Surrogate-model predictions

crystal  functional  remark  interface separation energy [J/m^2]
Ta5Si3 (110) with a PdGa (110) overlayer  surrogate r²SCAN+rVV10  -  3.82
RbSmSe2 (0001) with a Zr5Al3C (0001) overlayer  surrogate r²SCAN+rVV10  this method failed a lab check: work of separation  0.57